Estimates, from a fitted model

For each compound: ML-estimated point of fusion [kelvins]; ML-estimated bulk modulus [GPa]
In4SbSe3 1000 45.0
Bi4Te3Pb 810 42.1
Ca5Sb3ClO12 2000 101
Y26Ru8In9 1300 70
CaSi3 1200 70
GaLiSb6S11 830 31.0
As2GeRb2S6 760 17.7
Ti2Zr 1700 98
Ga2Sn 400 56
Ir10Na 2400 298
Pd2P [P-62m] 1200 151
In3Ca [Pm-3m] 990 42.6
Ir0.15Ru0.85 [Fm-3m] 2500 321
ZrGe 2300 130
TbK3F6 1300 34.6
Ga3MgKAs4 1200 41.7
CoI3 560 14.0
Rb0.05K0.95HO 680 22.8
CMg2 1800 98
Lu0.06Gd0.94 1500 38.5
Co3Ge 1400 192
SeF4 250 10.8
Al9Ho26Ru8 1300 75
SnBa2 1300 21.6
Ag3AsSe2.82S0.18 720 26.2
Ga0.2085Al1.8765S3 1300 73
BrCl 220 7.5
PrK3I6 850 11.4
Zn3Sm2H12 790 53
GeBr3 300 8.5
MgEuGeS4 1300 45.4
Ni0.1Zn0.9S 1500 73